Learned estimates of DFT results for materials that may not exist (not calculations):

orthorhombic Rb2NpF6 (space group No. 63) was studied in ML-r2SCAN meta-GGA, where its electron effective mass m* equals 25.4 m0.